the a-SiO2/a-HfO2 interface with RbO_x interlayer was studied in ML-DFT (r2SCAN) (remark: a learned potential made the glass; this method failed a lab check; the HfO2 is largely crystalline), where its ΔVth equals -2.192 V.
Within ML-DFT (r2SCAN), H2O3Sn2 [P321, #150] is found to have a ΔEf of -1.16 eV atom⁻¹.
PdCu on AlGaAs2(001) was studied in ML-r2SCAN with HSE06 band edges (remark: this method failed a lab check), where its Schottky barrier to the conduction band equals 0.95 eV.
Within ML-DFT (r2SCAN), CsInO22S2Sb5Sc [Cmcm, #63] is found to have a ΔEf of -1.69 eV atom⁻¹.
Within ML-DFT (r2SCAN), the (102) surface of BaPtAl6 [P4/mmm] is found to have a workfunction of 3.81 eV.
CaGeIn3 [P2_1/m, #11] was studied in ML-DFT (r2SCAN), where its predicted band-gap energy equals 0.00 eV.
C2/c Lu2SiO5(20-1) on Pnma YF3(010), fit 2 was studied in ML-r2SCAN+rVV10 with HSE06 band edges, where its Ev(Lu2SiO5) - Ev(YF3) equals 3.09 eV.
the ZrN (100)–1L BiOBr interface was studied in ML-r2SCAN+rVV10, where its work of separation without relaxation equals 0.87 J/m2.
Within ML-HSE06+D3, Sn8(COTe)(SCO)7F8 [Cm] is found to have a predicted band-gap energy of 2.98 eV.
Within ML-hybrid DFT (HSE06), AuAsS [Pca21] is found to have an electronic dielectric constant of 13.1.
amorphous In37Se63 was studied in ML-r2SCAN with HSE06's shift (remark: a learned potential made the glass; this method failed a lab check), where its predicted Tauc-plot optical bandgap equals 1.33 eV.
Within ML-r2SCAN with HSE06's shift, amorphous Sr70La30 oxide (remark: a learned potential made the glass; this method failed a lab check) is found to have a predicted Tauc-plot optical bandgap of 4.03 eV.
Within ML-r2SCAN+rVV10, As4Au2H18O16 [P2_1/c, #14] is found to have a predicted band-gap energy of 3.07 eV.
glassy Y-Si-Sc-O-N (cation ratio Y:Si:Sc = 59:25:16, N/(N+O) = 0.3) was studied in ML-hybrid DFT (HSE06) (remark: a learned potential made the glass), where its predicted Eg (with band tails) equals 3.94 eV.
Within ML-r2SCAN+rVV10, C7H5ClN2O3 [P2_1/c, #14] is found to have a shear elastic modulus of 6.7 GPa.
The (100) surface plane of Ge8K2O19Zn2 [C2, #5] (from the bulk band edges) was studied in ML-hybrid DFT (HSE06), where its VBM depth below vacuum equals 8.27 eV.
Ni (111) on top of TiO2-terminated SrTiO3 (001) was studied in ML-r2SCAN+rVV10 (remark: this method failed a lab check), where its ideal work of separation (W_sep) equals 1.59 J/m2.
Within ML-r2SCAN with HSE06 band edges, a V_O center in O4SrTb2 [Fd-3m, #227] (in the growth that favours it most) (remark: further charges may be stable) is found to have a formation energy ΔEf with the Fermi level at the center of the bandgap of -0.59 eV.
the BaSnO3/LaGaO3 heterojunction, pseudomorphic on BiScO3(001) was studied in an ML model of a dielectric-dependent hybrid with spin–orbit coupling (remark: this method failed a lab check), where its Ec(LaGaO3) - Ec(BaSnO3) equals 2.50 eV.
Within ML-HSE06 with spin–orbit coupling, the Si0.78125Ge0.21875/Ge heterojunction, pseudomorphic on Ge(110) (remark: this method failed a lab check) is found to have an Ev(Si0.78125Ge0.21875) - Ev(Ge) of -0.46 eV.
amorphous Ti46Zr41Sr13 oxide was studied in ML-DFT (r2SCAN) (remark: a learned potential made the glass), where its low-frequency dielectric constant equals 23.5.
Within ML-r2SCAN with HSE06 band edges, the IrSn/diamond (001) interface (remark: this method failed a lab check) is found to have a Schottky barrier to the conduction band of 4.64 eV.
Within ML-DFT (r2SCAN), the (001) surface plane of Ag2Al5Cu3Sc2Y10 [P4_2/mcm, #132] is found to have a workfunction of 3.52 eV.
P-3m1 Ba3MgNb2O9 (11-20) on Cc Cu2SiS3 (010), fit 2 was studied in ML-r2SCAN+rVV10 (remark: this method failed a lab check), where its separation work equals 1.21 J/m2.